Furthermore, LiY0.97Er0.03F4 exhibits an ML-estimated total thermal conductivity of 4.8 W/m·K.
OK so K0.75Cs0.25Ag3Se2 has an ML-estimated thermal conductivity of 0.410 W/(m K).
- MgAg2O2: ML-estimated total thermal conductivity ~ 1.9 W/(m K)
Reminder to self: ML-estimated thermal conductivity k of Cs3Bi2I6F3 = 0.286 W/m·K.
Quick answer: Sr2Sc6P5 has a room-temperature ML-estimated thermal conductivity of 5.3 W/(m K).
The ML-estimated total thermal conductivity of Y1.9La0.1Te5O13 is roughly 1.59 W/(m K).
yeah HZnN has an ML-estimated room-temperature thermal conductivity of 11 W/(m K)